| Compound | Symmetry | Functional | Adsorption energy of N by HSE06+D4 [eV] |
|---|---|---|---|
| monoclinic Ga₄Al₂O₉ (100) surface | C2/m | an ML model of the study of adsorption in HSE06+D4 (starting from r²SCAN's structures) | 3.6 |